## Sc2Pt on InGaAs2(001)
ML-r²SCAN with HSE06 band edges results
remark: this method failed a lab check
hole barrier: 0.82 eV

## Y2In on GaAs(001)
ML-r²SCAN with HSE06 band edges results
remark: this method failed a lab check
hole barrier: 0.98 eV

## film of LaCu$_{2}$ on β-Ga$_{2}$O$_{3}$ (010)
ML-r²SCAN with HSE06 band edges results
remark: this method failed a lab check
hole barrier: 4.15 eV

## film of Ca$_{5}$Si$_{3}$ on AlGaN$_{2}$ (0001)
ML-r²SCAN with HSE06 band edges results
remark: this method failed a lab check
hole barrier: 3.23 eV

## film of ErPt$_{2}$ on InGaP$_{2}$ (001)
ML-r²SCAN with HSE06 band edges results
remark: this method failed a lab check; 4f levels left out
hole barrier: 1.06 eV

## film of MoNi$_{3}$ on InAlAs$_{2}$ (110)
ML-r²SCAN with HSE06 band edges results
remark: this method failed a lab check
hole barrier: 0.88 eV

## film of Ti$_{3}$Rh$_{5}$ on F-terminated diamond (111)
ML-r²SCAN with HSE06 band edges results
remark: this method failed a lab check
hole barrier: 4.52 eV

## film of SrGe on 3C-SiC (110)
ML-r²SCAN with HSE06 band edges results
remark: this method failed a lab check
hole barrier: 1.55 eV

## film of CoSn$_{2}$ on Si (111)
ML-r²SCAN with HSE06 band edges results
remark: this method failed a lab check
hole barrier: 0.49 eV

## film of Mo$_{2}$N on InGaAs$_{2}$ (110)
ML-r²SCAN with HSE06 band edges results
remark: this method failed a lab check
hole barrier: 0.65 eV

## film of Y$_{5}$Ge$_{3}$ on c-BN (001)
ML-r²SCAN with HSE06 band edges results
remark: this method failed a lab check
hole barrier: 2.54 eV

## film of NiSb$_{2}$ on 4H-SiC (0001)
ML-r²SCAN with HSE06 band edges results
remark: this method failed a lab check
hole barrier: 1.80 eV

## Ag3In on Si(111)
ML-r²SCAN with HSE06 band edges results
remark: this method failed a lab check
hole barrier: 0.38 eV

## film of PtSn on Si (100)
ML-r²SCAN with HSE06 band edges results
remark: this method failed a lab check
hole barrier: 0.42 eV

## film of TaRh$_{3}$ on AlGaAs$_{2}$ (110)
ML-r²SCAN with HSE06 band edges results
remark: this method failed a lab check
hole barrier: 0.89 eV

## film of TaIr$_{3}$ on 3C-SiC (100)
ML-r²SCAN with HSE06 band edges results
remark: this method failed a lab check
hole barrier: 1.41 eV

## film of Fe$_{3}$Ge on Si (111)
ML-r²SCAN with HSE06 band edges results
remark: this method failed a lab check
hole barrier: 0.65 eV

## film of WB$_{2}$ on CdTe (110)
ML-r²SCAN with HSE06 band edges results
remark: this method failed a lab check
hole barrier: 1.23 eV

## film of VN on Ge (110)
ML-r²SCAN with HSE06 band edges results
remark: this method failed a lab check
hole barrier: -0.01 eV

## film of Sc$_{5}$Pb$_{3}$ on CdSe (0001)
ML-r²SCAN with HSE06 band edges results
remark: this method failed a lab check
hole barrier: 2.03 eV

## film of HfNi$_{2}$Ga on AlGaAs$_{2}$ (001)
ML-r²SCAN with HSE06 band edges results
remark: this method failed a lab check
hole barrier: 0.93 eV

## film of Au$_{2}$Ga on O-terminated diamond (100)
ML-r²SCAN with HSE06 band edges results
remark: this method failed a lab check
hole barrier: 2.07 eV

## film of W on O-terminated diamond (100)
ML-r²SCAN with HSE06 band edges results
remark: this method failed a lab check
hole barrier: 2.13 eV

## film of TiRh$_{3}$ on 6H-SiC (000$\bar{1}$)
ML-r²SCAN with HSE06 band edges results
remark: this method failed a lab check
hole barrier: 1.85 eV

## film of ZrGa$_{2}$ on O-terminated diamond (100)
ML-r²SCAN with HSE06 band edges results
remark: this method failed a lab check
hole barrier: 2.03 eV

## film of RuSb on InGaP$_{2}$ (110)
ML-r²SCAN with HSE06 band edges results
remark: this method failed a lab check
hole barrier: 0.84 eV

## Nb6C5 on SiGe(001)
ML-r²SCAN with HSE06 band edges results
remark: this method failed a lab check
hole barrier: 0.46 eV

## film of MgEr on InAlAs$_{2}$ (110)
ML-r²SCAN with HSE06 band edges results
remark: this method failed a lab check; 4f levels left out
hole barrier: 1.08 eV

## film of CuS on Ge (110)
ML-r²SCAN with HSE06 band edges results
remark: this method failed a lab check
hole barrier: 0.13 eV

## film of WGe$_{2}$ on Si (100)
ML-r²SCAN with HSE06 band edges results
remark: this method failed a lab check
hole barrier: 0.55 eV

## film of HfGa$_{3}$ on β-Ga$_{2}$O$_{3}$ (001)
ML-r²SCAN with HSE06 band edges results
remark: this method failed a lab check
hole barrier: 4.06 eV

## film of MgIn on GaP (110)
ML-r²SCAN with HSE06 band edges results
remark: this method failed a lab check
hole barrier: 0.93 eV